Estimates for ideal, clean interfaces

Hf(0001) on top of Ni5Ge3(110)
functional: ML-r2SCAN+rVV10
work of separation: 4.2 J/m²

Y(0001) on SiO2(100) (rutile structure)
functional: ML-r2SCAN+rVV10
remark: this method failed a lab check: a work of adhesion's change between two substrates
work of separation: 1.79 J/m²